ZnBeSe2 (space group P4/ncc); ML-r2SCAN and r2SCAN+rVV10; static relative permittivity 8.5
Sr2LaScO5 (space group P1); ML-r2SCANh; static relative permittivity 22.4
V2Pt2AlSb (space group I-42d); ML-r2SCAN; static relative permittivity 28.0
MgNiSi2O6 (space group P1); ML-r2SCAN+U and HSE06; static relative permittivity 7.0
BiAsO3 (space group P21/c); ML-r2SCAN+D4; static relative permittivity 18.6
Ba2ScIn7Se14 (space group P-1); ML-r2SCAN and r2SCAN+rVV10; static relative permittivity 16.9
MgBe3Te4 (space group P-4m2); ML-r2SCAN and r2SCAN+rVV10; static relative permittivity 8.1
RbHg2F5 (space group Imma); ML-r2SCAN and HSE06; static relative permittivity 9.4
NdTiNbO6 (space group C2); ML-r2SCAN; static relative permittivity 26.2
BiRuSbO6 (space group P-31c); ML-r2SCANh; static relative permittivity 25.2
TlBa2TaO6 (space group Fm-3m); ML-r2SCAN; static relative permittivity 42.1
TaVO5 (space group Pnma); ML-HSE06; static relative permittivity 26.6
K6MnF8 (space group Fm-3m); ML-r2SCAN+U and HSE06; static relative permittivity 5.83
SrGa2Sb2O7 (space group R32); ML-HSE06; static relative permittivity 8.6
SiTeSe (space group P21/c); ML-r2SCAN+rVV10; static relative permittivity 7.7
Y2CSe (space group R3m); ML-r2SCAN; static relative permittivity 43.1
MnSbF7 (space group P-1); ML-r2SCAN and r2SCAN+rVV10; static relative permittivity 5.79
Mg2VSi2O8 (space group P4bm); ML-r2SCAN+U, with HSE06's ε∞; static relative permittivity 6.9
K2MnVAgO5 (space group Ima2); ML-r2SCAN+U, with HSE06's ε∞; static relative permittivity 9.3
SiDy3S6 (space group P-1); ML-r2SCAN+U and PBEsol+U; static relative permittivity 14.8
BaSrC3 (space group P21/m); ML-r2SCAN; static relative permittivity 17.9
SrLa2Nb2WO12 (space group P21/c); ML-r2SCAN; static relative permittivity 22.3
K2HfBr6 (space group P21/c); ML-r2SCAN and r2SCAN+rVV10; static relative permittivity 6.7
KRbBe2As2 (space group R-3c); ML-r2SCAN and r2SCAN+rVV10; static relative permittivity 8.7